Machine-learning estimates for real and hypothetical materials (not calculations):

[ML-r²SCAN+rVV10] Rh(111) bonded to Ti-terminated 211 MAX-type Ti2AlN(0001) (remark: this method failed a lab check): work of separation (WoS) = 6.41 J/m2
[ML-r²SCAN+rVV10] Pd(111) bonded to HfO2(001) (baddeleyite type) (remark: this method failed a lab check): work of separation (WoS) = 1.43 J/m2
[ML-r²SCAN+rVV10] K(110) bonded to rutile-type IrO2(101) (remark: this method failed a lab check): work of separation (WoS) = 1.80 J/m2
[ML-r²SCAN+rVV10] Ag(111) bonded to B-terminated CuAl2-type Mo2B(001) (remark: this method failed a lab check): work of separation (WoS) = 2.44 J/m2
[ML-r²SCAN+rVV10] Au(111) bonded to Ca-terminated orthorhombic perovskite-type CaSnO3(010) (remark: this method failed a lab check): work of separation (WoS) = 0.81 J/m2
[ML-r²SCAN+rVV10] Os(0001) bonded to molybdenum disilicide-type MoSi2(101) (remark: this method failed a lab check): work of separation (WoS) = 4.65 J/m2
[ML-r²SCAN+rVV10] Cu(111) bonded to C-terminated antiperovskite-type Ti3AlC(111) (remark: this method failed a lab check): work of separation (WoS) = 3.64 J/m2
[ML-r²SCAN+rVV10] Au(111) bonded to MnP-type PtSi(210) (remark: this method failed a lab check): work of separation (WoS) = 2.25 J/m2
[ML-r²SCAN+rVV10] V(110) bonded to SiO2(110) (rutile type) (remark: this method failed a lab check): work of separation (WoS) = 2.18 J/m2
[ML-r²SCAN+rVV10] W(110) bonded to Sr-terminated cubic perovskite-type SrVO3(001) (remark: this method failed a lab check): work of separation (WoS) = 1.38 J/m2
[ML-r²SCAN+rVV10] Ga(010) bonded to wolframite-type ZnWO4(010) (remark: this method failed a lab check): work of separation (WoS) = 0.65 J/m2
[ML-r²SCAN+rVV10] Fe(110) bonded to rhombohedral oxyfluoride-type YOF(0001) (remark: this method failed a lab check): work of separation (WoS) = 0.56 J/m2